Crystal, Theory, Remark, Result
P42/mnm MgF2(100) on P63/mmc WS2(0001), ML-r²SCAN+rVV10 with HSE06 band edges, -, valence band offset ΔE_v (positive if lower in WS2) -5.93 eV
orthorhombic Ca3VN3 (100) with a tetragonal Cu2ZnGeSe4 (001) overlayer, ML-r²SCAN+rVV10 with HSE06 band edges, -, valence band offset ΔE_v (positive if lower in Ca3VN3) -0.19 eV
"cubic GaAs (100) with an orthorhombic SrBi2Ta2O9 (100) overlayer, lattice match 2", ML-r²SCAN+rVV10 with HSE06 band edges, -, valence band offset ΔE_v (positive if lower in GaAs) -2.81 eV
trirutile Bi2MgO6 (100) with a cubic InP (110) overlayer, ML-r²SCAN+rVV10 with HSE06 band edges, -, valence band offset ΔE_v (positive if lower in Bi2MgO6) 1.41 eV
"tetragonal CuBSe2 (110) with a tetragonal WO3 (001) overlayer, lattice match 2", ML-r²SCAN+rVV10 with HSE06 band edges, -, valence band offset ΔE_v (positive if lower in CuBSe2) -2.12 eV
tetragonal Si3Ge (110) [diamond structure (100)] with a tetragonal BaMoO4 (001) overlayer, ML-r²SCAN+rVV10 with HSE06 band edges, -, valence band offset ΔE_v (positive if lower in Si3Ge) -4.65 eV
rhombohedral RbLuSe2 (10-14) with a cubic PbS (100) overlayer, ML-r²SCAN+rVV10 with HSE06 band edges, -, valence band offset ΔE_v (positive if lower in RbLuSe2) 0.59 eV
rock-salt HoN (100) with a cubic SiC2N4 (100) overlayer, ML-r²SCAN+rVV10 with HSE06 band edges, 4f levels left out, valence band offset ΔE_v (positive if lower in HoN) -1.91 eV